Approximate values: calculated results with some random noise added.

Using approximate r2SCAN (VASP, on a learned potential's structure, cutoff ev: 450, mesh ang: 32), we find that the segregation energy per defect for a Σ5(210) grain boundary in Ir with P at interstitial site 1 and B at interstitial site 2 (2-fold supercell) is -1.97 eV.
In this work, the segregation energy per defect for a Σ13(320) grain boundary in Mo (second structure) with C atoms at interstitial sites 1 and 2 at the approximate r2SCAN (Ansatz, on a learned potential's structure, grain ang: 15, mesh ang: 32, relaxed ang: 10) level is -1.95 eV.
The segregation energy per defect that approximate r2SCAN (Ansatz, on a learned potential's structure, coarse mesh) assigns to a (20-23) grain boundary in Ru with C in hole 1 and S for its roomy atom and its tight atom taken out is about -1.4 eV.
Density functional theory with approximate r²SCAN puts the segregation energy per defect for a Ru (11-21) grain boundary with C at interstitial site 1 and B at interstitial site 2 at -0.53 eV.
When a (10-12) grain boundary in Ru with C at interstitial site 2, in a 2-fold supercell is treated with approximate LDA (Quantum ESPRESSO, on a learned potential's structure), the segregation energy per defect is -1.0 eV.
